Machine-learning estimates, not calculations

Crystal; Method; Remark; Interface separation energy [J/m²]
RuP2(101)/CrN(100); ML-predicted r²SCAN+rVV10; -; 1.83
CoPt(101)/FeF2(001); ML-predicted r²SCAN+rVV10; this method failed a lab check: work of separation; 1.04
SrSn2As2(0001)/TmAu(100); ML-predicted r²SCAN+rVV10; -; 1.68
YGa2(0001)/Zr(0001); ML-predicted r²SCAN+rVV10; -; 3.13
PdAs2(100)/monoclinic Ga2O3(100); ML-predicted r²SCAN+rVV10; this method failed a lab check: work of separation; 0.4
CoGe2(111)/VB2(10-12); ML-predicted r²SCAN+rVV10; -; 3.22
Mg(0001)/NaF(100); ML-predicted r²SCAN+rVV10; this method failed a lab check: work of separation; 0.23
LaCd(100)/Ba3P2O8(0001); ML-predicted r²SCAN+rVV10; this method failed a lab check: work of separation; 0.54
TaS2(0001)/BiInO3(100); ML-predicted r²SCAN+rVV10; this method failed a lab check: work of separation; 0.48
Pm-3m Ba3SnO(100) on P-43m Cu3VSe4(110); ML-predicted r²SCAN+rVV10; this method failed a lab check: work of separation; 1.53
AlB2(10-12)/AgAlO2(10-10); ML-predicted r²SCAN+rVV10; this method failed a lab check: work of separation; 1.97
R-3c ScBO3(10-14) on R-3c Cr2O3(10-11); ML-predicted r²SCAN+rVV10; -; 1.31
Zr(10-10)/MoB2(10-11); ML-predicted r²SCAN+rVV10; -; 5.06
Ir4Si5(001)/PdSi(011); ML-predicted r²SCAN+rVV10; -; 3.23
ZnSe(110)/cubic SrZrO3(110); ML-predicted r²SCAN+rVV10; -; 1.2
cubic ZnS(110)/Ca3Ti2O7(100); ML-predicted r²SCAN+rVV10; -; 0.74